## monoclinic WBa₂O₅ [C2/c, No. 15]
ML-HSE06 results
clamped-ion polarisability: 15 Å³ per formula unit

## tetragonal ZrAg₄Te₄ [I4̄2m, No. 121]
ML-HSE06 results
clamped-ion polarisability: 46 Å³ per formula unit

## Zn(NO3)2 [P21]
ML-r2SCAN results
clamped-ion polarisability: 9 Å³ per formula unit

## Ge2As2O7 [P-1]
ML-r2SCAN results
clamped-ion polarisability: 17 Å³ per formula unit

## orthorhombic La₂SrSe₄ [Pnma, No. 62]
ML-HSE06 results
clamped-ion polarisability: 32 Å³ per formula unit

## monoclinic Bi₃Ba₆As [P2₁/c, No. 14]
ML-r2SCAN and r2SCAN+rVV10 results
clamped-ion polarisability: 72 Å³ per formula unit

## monoclinic OsMg₂TlO₆ [C2/c, No. 15]
ML-r2SCAN+U and HSE06 results
clamped-ion polarisability: 18 Å³ per formula unit

## Sc3TaO7 [R3]
ML-r2SCAN results
clamped-ion polarisability: 16 Å³ per formula unit

## NaLi2Ta3Cu3O12 [P-4]
ML-HSE06 results
clamped-ion polarisability: 29 Å³ per formula unit

## tetragonal GaAl₂As₃ [I4̄m2, No. 119]
ML-HSE06 results
clamped-ion polarisability: 24 Å³ per formula unit

## CuZnO2 [R-3m]
ML-HSE06 results
clamped-ion polarisability: 5.4 Å³ per formula unit

## triclinic CrTeF₆ [P1̄, No. 2]
ML-HSE06 results
clamped-ion polarisability: 10 Å³ per formula unit

## rhombohedral KIn₃Cr₂O₁₄H₆ [R3̄m, No. 166]
ML-r2SCAN results
clamped-ion polarisability: 31 Å³ per formula unit

## orthorhombic B₄As₃P [Pmc2₁, No. 26]
ML-HSE06 results
clamped-ion polarisability: 17 Å³ per formula unit

## monoclinic PdRb₆Ge₂S₈ [C2/m, No. 12]
ML-r2SCAN and r2SCAN+rVV10 results
clamped-ion polarisability: 56 Å³ per formula unit

## orthorhombic Sc₂PN₃ [Cmc2₁, No. 36]
ML-r2SCAN results
clamped-ion polarisability: 11 Å³ per formula unit